Estimated by a model fitted to DFT

gallium(III) antimonide, Ga-vacancy-assisted migration of Ga-site Cu, q=-2 by estimated DFT-HSE06 → migration barrier 1.52 eV
germanium, Ge-vacancy-assisted migration of Ge-site Au, q=+1 by ML-estimated DFT-r2SCAN → migration barrier 0.91 eV
Sc2O3 (Ia-3), Ca migration by the interstitial mechanism, bixbyite, charge +2 by estimated DFT-r2SCAN → migration barrier 1.83 eV
wurtzite beryllium monoxide, Ti_i diffusion, q=+2 by estimated DFT-r2SCAN → migration barrier 1.28 eV